glassy Ta0.42Al0.35La0.23O1.92 by ML-r2SCAN+rVV10 (remark: a learned potential made the glass) => density 6.34 g/cm³